(210)-oriented orthorhombic H21K3Pr2Zn6 surface (space group Pnma) by ML-r2SCAN meta-GGA (remark: 4f levels left out) -> ionization potential (IP) 5.53 eV